These calculated values have been blurred a little, so none is exact

approximate HSE06 run on monoclinic ZrO2, Ca at a Zr site next to Ge replacing a Zr atom finished: ε(-2/-4) above the valence band maximum = 3.73 eV
approximate HSE06 run on InGaZnO4 (P2/m), aluminum substituting for gallium next to substitutional nitrogen on the oxygen sublattice, an ordered alloy finished: 0/-1 thermodynamic level (from VBM) = 2.43 eV
approximate HSE06 run on HfO2 (Pca21), Sc_Hf-Si_Hf complex (remark: the host may rearrange around Sc_Hf–Si_Hf(+1)) finished: E(+1/0) − E_VBM = 1.4 eV
approximate HSE06 run on low quartz (SiO2), N at a site normally held by O as a nearest neighbour of the N-on-O substitution (remark: the host may rearrange around N_O–N_O(+3); N_O–N_O(+3) may not be converged; the host may rearrange around N_O–N_O(+2)) finished: (+3/+2) level measured from the valence band maximum = 0.82 eV